# Predictions of a model fitted to DFT for known or invented materials (not first-principles results)

We ran ML-r²SCAN on the (001) facet of orthorhombic MgY2Se4 (No. 62) and found that its ionisation energy is 6.22 eV.
When the (110) facet of tetragonal CaTiN2 (No. 122) is calculated with ML-r²SCAN, the ionisation energy is 3.61 eV.
When the (130) facet of orthorhombic RaIn4O7 (No. 63) is calculated with ML-r²SCAN, the ionisation energy is 5.02 eV.
We ran ML-r²SCAN on the (01-11) surface of RbLi3S2 (P-3m1) and found that its ionisation energy is 3.99 eV.
When the (100) surface of GeSiSe4 (P21/c) is calculated with ML-r2SCAN+rVV10, the ionisation energy is 6.10 eV.
When the (102) facet of tetragonal AgZn2GaTe4 (No. 121) is calculated with ML-r2SCAN+rVV10, the ionisation energy is 5.33 eV.
We ran ML-r2SCAN+rVV10 on the (100) surface of SiAs4S8 (F-43m) and found that its ionisation energy is 5.51 eV.
When the (011) facet of monoclinic SnMo2O8 (No. 13) is calculated with ML-r²SCAN, the ionisation energy is 8.87 eV.